ML-r2SCAN+rVV10 predicts that BP(110) on top of InP(110) has an interface dipole potential step ΔV of 0.87 eV. ML-r2SCAN+rVV10 gives CsF(100) on top of LaN(100), lattice match 2 an interface dipole potential step ΔV of -1.72 eV. ML-r2SCAN+rVV10 gives C2/c Ta2O5(100) on P63/mmc MoTe2(0001) an interface dipole potential step ΔV of 0.26 eV. ML-r2SCAN+rVV10 gives ScB2(0001) on top of MoSe2(0001) an interface dipole potential step ΔV of -0.34 eV. ML-r2SCAN+rVV10 gives MgAu(110) on top of ScAlN2(010) [wurtzite (10-10)] an interface dipole potential step ΔV of 1.75 eV. ML-r2SCAN+rVV10 gives NaH(100) on top of RbSmSe2(0001) an interface dipole potential step ΔV of 0.51 eV. ML-r2SCAN+rVV10 gives Cmc21 Rb2Se3(010) on Fd-3m Si(100), fit 2 an interface dipole potential step ΔV of -2.16 eV. ML-r2SCAN+rVV10 gives Pmc21 InGaN2(010) [wurtzite (10-10)] on I-4 ZnIn2Se4(100) an interface dipole potential step ΔV of -0.68 eV. ML-r2SCAN+rVV10 gives RuO2(100) on top of hexagonal CuAlO2(10-10) an interface dipole potential step ΔV of 0.66 eV. ML-r2SCAN+rVV10 gives F-43m ZnSe(110) on P-3m1 CaMg2Bi2(10-11) an interface dipole potential step ΔV of 0.86 eV. ML-r2SCAN+rVV10 gives InN(11-20) on top of PoO2(111) an interface dipole potential step ΔV of 0.12 eV. ML-r2SCAN+rVV10 predicts that CaMg2Bi2(10-11) on top of Si(100) has an interface dipole potential step ΔV of -1.28 eV. ML-r2SCAN+rVV10 predicts that ScF3(110) on top of Ba3As14(001) has an interface dipole potential step ΔV of 1.64 eV. ML-r2SCAN+rVV10 predicts that Ta3N5(110) on top of ZnF2(110) has an interface dipole potential step ΔV of -0.78 eV. ML-r2SCAN+rVV10 gives I4/mmm Ba2SnO4(001) on P3221 SiO2(10-11), fit 2 an interface dipole potential step ΔV of -4.41 eV. ML-r2SCAN+rVV10 gives AlInN2(010) [wurtzite (10-10)] on top of PtS(001), lattice match 2 an interface dipole potential step ΔV of -0.77 eV. ML-r2SCAN+rVV10 predicts that Fm-3m Na2Se(110) on I-42m Cu2HgSiTe4(001) has an interface dipole potential step ΔV of -0.91 eV. ML-r2SCAN+rVV10 predicts that BeO(10-10) on top of ThO2(111) has an interface dipole potential step ΔV of 0.97 eV. ML-r2SCAN+rVV10 predicts that V3B2(201) on top of BaSnO3(100) has an interface dipole potential step ΔV of 0.81 eV. ML-r2SCAN+rVV10 predicts that Hf2N2S(01-11) on top of rhombohedral MoS2(0001), lattice match 2 has an interface dipole potential step ΔV of 0.14 eV. ML-r2SCAN+rVV10 gives F-43m AlSb(110) on Fm-3m NaCl(100) an interface dipole potential step ΔV of 1.41 eV. ML-r2SCAN+rVV10 gives CaZrO3(100) on top of SnS2(0001) an interface dipole potential step ΔV of 0.20 eV. ML-r2SCAN+rVV10 gives P21/c Ba3P14(011) on R-3m KNdS2(10-14) an interface dipole potential step ΔV of 0.31 eV. ML-r2SCAN+rVV10 predicts that NaCl(100) on top of CdTe(111)B has an interface dipole potential step ΔV of -0.89 eV.